Estimates for ideal, clean interfaces

[ML-r2SCAN+rVV10] P-6m2 WC(10-10) on Imm2 Cu2SnTe3(010): work of interfacial separation = 1.3 J m⁻²
[ML-r2SCAN+rVV10] Co2Al9(101) (P21/c)/Y2C(0001) (R-3m): work of interfacial separation = 2.6 J m⁻²